Estimates for ideal, clean interfaces

Calculations on P-3m1 Ag2F(01-11) on I4/mmm HfH2(112) with ML-r2SCAN+rVV10 yield a work of separation of 2.51 J/m².

With ML-r2SCAN+rVV10, we obtain for SrSe (100)/Zn₂SnO₄ (001) [spinel (100)] a work of separation of 1.22 J/m².